Q: What does ML-r2SCAN meta-GGA give for a dilute V dopant in Nb?
A: The solution energy relative to the elemental solute is 0.25 eV.